Properties predicted by machine learning for known or invented materials.

Q: What does an ML model of a dielectric-dependent hybrid+SOC give for the CaSnO$_{3}$–NaSbO$_{3}$ heterointerface, pseudomorphic on AgNbO$_{3}$(001) (remark: this method failed a lab check)?
A: The conduction band discontinuity ΔE$_{c}$ (positive if higher in NaSbO$_{3}$) is -1.9 eV.

Task: estimate the ML-r²SCAN result for a (13$\bar{4}$1) slab of rhombohedral Zr$_{7}$NbMo [R3, No. 146].
Answer: electron work function 3.5 eV

Q: What does ML-r2SCAN with HSE06 band edges give for a HfH$_{2}$ contact on AlGaN$_{2}$(10$\bar{1}$0) (remark: this method failed a lab check)?
A: The Schottky barrier to the conduction band is 1.4 eV.

Task: estimate the ML-HSE06 result for glassy Al$_{0.49}$La$_{0.45}$Mg$_{0.06}$O$_{1.47}$ (remark: a learned potential made the glass).
Answer: predicted band gap including tail states 5.1 eV